Surrogate-model predictions

gallium arsenide (GaAs), Cu-Zr pair (Cu_{Ga}–Zr_{Ga}) by estimated HSE06 hybrid DFT => E_bind for EF at the CBM (> 0 is attractive) 0.64 eV
alpha-alumina, I-Zn pair (I_{O}–Zn_{Al}) by estimated HSE06 hybrid DFT (remark: shallow levels aren't counted) => (2+/+) charge transition level above the VBM 0.98 eV
bixbyite yttrium oxide (Ia-3), S diffusing interstitially, 2- charge state by ML-HSE06 hybrid DFT => migration barrier 1.69 eV
monoclinic gallium oxide, N-Sb pair (N_{O}–Sb_{Ga}) by surrogate HSE06 hybrid DFT => E_bind for N_{O}^{•} + Sb_{Ga}^{••} -> (N_{O}-Sb_{Ga})^{•••} (> 0 is attractive) -0.68 eV
germanium (Ge), Bi-Cu pair (Bi_{Ge}–Cu_{i}) by ML-HSE06 hybrid DFT => E_bind for Bi_{Ge}^{•} + Cu_{i}^{•} -> (Bi_{Ge}-Cu_{i})^{••} (> 0 is attractive) -0.32 eV
alpha-tin monoxide (P4/nmm), pair made of a F-for-O substitution and the vanadium interstitial by estimated HSE06 hybrid DFT (remark: shallow levels aren't counted) => (4+/3+) charge transition level below the CBM 0.42 eV
hafnium silicate (HfSiO4) (I4_1/amd), Ga-Sn pair (Ga_{Si}–Sn_{Hf}) by ML-estimated HSE06 hybrid DFT => E_bind for neutral defects (> 0 is attractive) 0.23 eV
HZO (HfZrO4) (Pc), C-F pair (C_{Zr}–F_{O}), chemically ordered alloy by surrogate HSE06 hybrid DFT => E_bind for neutral defects (> 0 is attractive) 1.58 eV
aluminum nitride (AlN), Sb-Y pair (Sb_{Al}–Y_{Al}) by surrogate HSE06 hybrid DFT (remark: shallow levels aren't counted) => (−/2−) charge transition level above the VBM 5.29 eV
bixbyite indium oxide, As-N pair (As_{In}–N_{O}) by ML-estimated HSE06 hybrid DFT (remark: shallow levels aren't counted) => (3+/+) charge transition level above the VBM 1.09 eV
zinc-blende ZnS (F-43m), N on S's site next to interstitial N by surrogate HSE06 hybrid DFT (remark: shallow levels aren't counted) => (2+/+) charge transition level above the VBM 0.22 eV
alpha-quartz GeO2 (P3121), As on O's site next to C on O's site by ML-estimated HSE06 hybrid DFT => E_bind for Fermi level at the host's own trapped hole's level (> 0 is attractive) -0.62 eV
indium phosphide (InP), Ga-Ga pair (Ga_{P}–Ga_{P}) by estimated HSE06 hybrid DFT => E_bind for Ga_{P}^{×} + Ga_{P}^{×} -> (Ga_{P}-Ga_{P})^{×} (> 0 is attractive) 0.85 eV
cubic diamond (carbon), Be-Li pair (Be_{C}–Li_{i}) by ML-HSE06 hybrid DFT (remark: shallow levels aren't counted) => (0/−) charge transition level above the VBM 1.23 eV
gallium nitride (GaN), Ga-vacancy pair (Ga_{N}–V_{Ga}) by ML-estimated HSE06 hybrid DFT => E_bind for neutral defects (> 0 is attractive) 6.47 eV
zincblende boron arsenide (F-43m), Ta diffusing interstitially, 3+ charge state by estimated HSE06 hybrid DFT => migration barrier 2.57 eV
LiTaO3 (R3c), Te migration by the interstitial mechanism, rhombohedral, charge 0 by ML-estimated r2SCAN meta-GGA => migration barrier 0.97 eV
IGZO (InGaZnO4) (P2/m), Zr-H pair (Zr_{Zn}–H_{i}), chemically ordered alloy by ML-estimated HSE06 hybrid DFT => E_bind for Zr_{Zn}^{••} + H_{i}^{•} -> (Zr_{Zn}-H_{i})^{•••} (> 0 is attractive) -0.49 eV
cubic scandium oxide (Ia-3), Ga-Si pair (Ga_{Sc}–Si_{O}) by ML-predicted HSE06 hybrid DFT (remark: shallow levels aren't counted) => (−/2−) charge transition level above the VBM 3.8 eV
3C-silicon carbide (F-43m), Mo–vacancy pair moving on the Si sublattice, 1+ charge state by ML-estimated r2SCAN meta-GGA => migration barrier 5.41 eV
silicon (Si), pair made of Ga on a lattice site and the vanadium interstitial by ML-estimated HSE06 hybrid DFT => E_bind for Ga_{Si}′ + vanadium_{i}^{••} -> (Ga_{Si}-vanadium_{i})^{•} (> 0 is attractive) 1.1 eV
rutile SnO2 (P42/mnm), Ga on Sn's site next to Sc on Sn's site by ML-estimated HSE06 hybrid DFT (remark: shallow levels aren't counted) => (0/−) charge transition level above the VBM 1.06 eV
hexagonal lanthanum oxide, P-Na pair (P_{La}–Na_{i}) by estimated HSE06 hybrid DFT (remark: shallow levels aren't counted) => (2−/3−) charge transition level above the VBM 4.84 eV
monoclinic hafnium oxide (P2_1/c), Al diffusing interstitially, 1- charge state by estimated r2SCAN meta-GGA => migration barrier 2.23 eV